Machine-learning estimates, not calculations

- CuAu-I ordered In0.5Ga0.5As, (v_As–Ta_Ga) defect complex, alloy with ordered site occupancy: ML-estimated HSE06 hybrid DFT binding energy E_b (Fermi level in the middle of the gap, energy released on pairing) 0.09 eV
- molybdenite (MoS2) (P63/mmc), (Si_Mo–Ga_Mo) defect complex: ML-HSE06 hybrid DFT binding energy E_b ((Ga_Mo–Si_Mo)× from Ga_Mo× + Si_Mo×, energy released on pairing) 0.47 eV
- c-BN, (Ni_i–Mo_B) defect complex: estimated HSE06 hybrid DFT (remark: shallow levels aren't counted) transition level (+4/+3) above E_v 0.07 eV
- wurtzite AlN (P63mc), B on Al's site next to interstitial Na: ML-HSE06 hybrid DFT binding energy E_b ((B_Al–Na_i)•• from B_Al• + Na_i•, energy released on pairing) 0.04 eV
- ordered Hf0.5Zr0.5O2 (Pc), (O_i–As_O) defect complex, alloy with ordered site occupancy: ML-estimated HSE06 hybrid DFT binding energy E_b ((As_O–O_i)′ from As_O• + O_i′′, energy released on pairing) 1.67 eV
- bixbyite Y2O3, Cl_i diffusion, -1 charge state: ML-HSE06 hybrid DFT migration barrier 1.56 eV
- cubic In2O3, (Cu_i–Sn_In) defect complex: ML-predicted HSE06 hybrid DFT binding energy E_b (neutral defects, energy released on pairing) -0.3 eV
- 4H-SiC, diffusion of the Bi_Si-v_Si complex, +3 charge state: ML-HSE06 hybrid DFT migration barrier 6.94 eV
- zinc-blende AlAs (F-43m), (H_i–C_Al) defect complex: ML-estimated HSE06 hybrid DFT binding energy E_b ((C_Al–H_i)•• from C_Al• + H_i•, energy released on pairing) 0.46 eV
- β-Ga2O3, (Mo_Ga–Mo_Ga) defect complex: estimated HSE06 hybrid DFT (remark: shallow levels aren't counted) double donor level (+2/+1) above E_v 2.72 eV
- zinc-blende ZnTe, Pt_i diffusion, +1 charge state: estimated HSE06 hybrid DFT migration barrier 0.42 eV
- zinc-blende CdTe (F-43m), (In_Cd–Hf_Cd) defect complex: ML-predicted HSE06 hybrid DFT (remark: shallow levels aren't counted) transition level (+3/+1) above E_v 1.21 eV